Predictions of a model fitted to DFT for materials that may not exist (not first-principles results)

KAgPtSiTe4 (#140)
functional: ML-HSE06 hybrid DFT
predicted min. direct gap: 1.13 eV

Ni(111) on Mo-terminated SrMoO3(001)
functional: ML-r2SCAN+rVV10
interfacial spacing d: 2.06 Å

HfIn7N8 (#225)
functional: ML-r2SCAN meta-GGA
ZPE: 51.2 meV atom⁻¹

SrBe3In2TcSn2 (P1)
functional: ML-r2SCAN meta-GGA
g(E_F): 0.328 per eV per atom